Machine-learning estimates, not calculations

| Crystal | System | Method | Result |
|---|---|---|---|
| m-HfO2 | complex of a vacant O site and Cd at a site normally held by Hf at nearest-neighbour separation | ML-estimated HSE06 | binding energy of the neutral pair 7.31 eV |
| silicon | single Si interstitial in the first coordination shell of the C_i defect | ML-predicted HSE06 | equilibrium binding energy at the valence band's top 2.2 eV |